Estimates, from a fitted model

Table. ML-estimated incompressibility [GPa].
VO₁.₉₆Se₀.₀₄ 183
Cu₁.₉₃Bi₀.₀₇O (Pn3̄m, no. 224) 109
(NH₄)₂Cr₂S₇ 16.5
K₀.₉₅Co₀.₄Ni₁.₆Te₂ (I4/mmm, no. 139) 31.2
Hf₅Zn₈ 114
EuP₂Ni 75
ZrTiSnN 155
AlBiSb₂Se₆ 34.6
MnPb(OH)₆ 39.7
C₆S 41.9
P₇Pd₉ 145
SnO₁₂N₄ 14.9
Ni2W3N 372
Sb₂W (P6₃/mmc, no. 194) 126
ordered SnTe₀.₅S₀.₅ (R3m, no. 160) 37.0
Fe₂.₉₅₀₂Ca₀.₀₂₉₈O₄ 190
TaLaTiTe 78
Hf₀.₀₅Ti₀.₉₅ 105
Ti0.01C0.99O2 7.7
Nb3C 218
Pd₂Rh₆O₁₃ 201
RbPWO6 64
Sr₄Fe₂C₃O₁₃ 101
Tb0.9Dy0.1Pt3Ge 166